tetragonal Ga4PtGe (P4/mmm, tetragonal) | ML-r2SCAN | lowest bulk plasmon energy 15.2 eV
hexagonal Ac2YCu6AsPt (P63/mmc, hexagonal) | ML-r2SCAN | lowest bulk plasmon energy 12.4 eV
orthorhombic Pt5TaTi2 (Ibam, orthorhombic) | ML-r2SCAN | lowest bulk plasmon energy 12.5 eV
monoclinic Ru2MoFeV3Nb9 (P2/c, monoclinic) | ML-r2SCAN | lowest bulk plasmon energy 11.2 eV
tetragonal GeNbNiRh (P4mm, tetragonal) | ML-r2SCAN | lowest bulk plasmon energy 18.6 eV
monoclinic GaSr3Ba (C2/m, monoclinic) | ML-r2SCAN | lowest bulk plasmon energy 7.9 eV
Ca3Ni6PtB2 (R-3m) | ML-r2SCAN | lowest bulk plasmon energy 11.2 eV
orthorhombic CoSr4Ca (Pmma, orthorhombic) | ML-r2SCAN | lowest bulk plasmon energy 6.0 eV